Estimates for ideal, clean interfaces

1. tetragonal Nb4O5(100)/orthorhombic Sr2Nb2O7(010) interface: ML-r2SCAN+rVV10 (remark: this method failed a lab check: work of separation) ideal work of separation (W_sep) 1.94 J/m^2
2. Ca(111) bonded to rutile-type OsO2(101): ML-r2SCAN+rVV10 (remark: this method has passed no lab check, and failed one on pairs that react) separation work 3.07 J/m^2